Calculated results with some random noise added

Within approximate HSE06, substitutional Li on the Ga site immediately neighbouring Mg on the Ga sublattice in hexagonal GaN is found to have a defect-pair binding energy for Li_Ga(0) + Mg_Ga(-1) → Li_Ga–Mg_Ga(-1) of 0.14 eV.